Estimated by a model fitted to DFT

compound & space group & case & method & remark & result \\
\hline
monoclinic HfO2 & - & Mo_Hf-Na_Hf pair & ML-HSE06 & shallow levels aren't counted & E_C − ε(+2/+1) 5.25 eV \\
α-Al2O3 & R-3c & Co_i interstitial beside Ti substituting for Al & surrogate HSE06 & - & binding energy (positive if they attract) (between neutral defects) 1.83 eV \\
3C-SiC & F-43m & S in place of one C atom paired with an extra, interstitial H atom & ML-predicted HSE06 & - & binding energy (positive if they attract) (S_C(+2) + H_i(+1) → S_C–H_i(+3)) -0.88 eV \\